Formula & Symmetry & Method & Estimated E$_{g}$ [eV] \\
\hline
BiCoO4 & P2/c & ML-DD-RSH-CAM & 1.49 \\